At the ML-r²SCAN level, orthorhombic Ag6Bi5Ga (Immm, no. 71) shows an interband ε2 (1 eV) of 37.9.